Machine-learning estimates for real and hypothetical materials.

(111) V4ReGe4ClO25 surface (P-1, No. 2) by ML-r²SCAN -> ionisation energy 8.02 eV
bismuth telluride (R-3m, No. 166) by ML-r²SCAN and r²SCAN+rVV10 -> high-frequency relative permittivity 23.9
glassy S37Pt28Se22As13 by ML-r²SCAN+D3 (remark: a learned potential made the glass) -> formation energy per atom -0.51 eV atom⁻¹
Ca3Au–Si (100) interface by ML-r²SCAN with HSE06 band edges (remark: this method failed a lab check) -> barrier height ΦBn 0.15 eV
(21-31) Nb3Mg3SiGe surface (R3, No. 146) by ML-r²SCAN -> surface energy 1.54 J m-2
SrGe4O9 (I212121, No. 24) by ML-r²SCAN -> optical dielectric constant calculated with r2SCAN 3.23
BeCdSn2P4 (I-42m) by ML-HSE06 -> enthalpy of formation -0.19 eV atom⁻¹
vanadium pentoxide (P-62m, No. 189) by ML-r²SCAN -> enthalpy of formation -2.37 eV atom⁻¹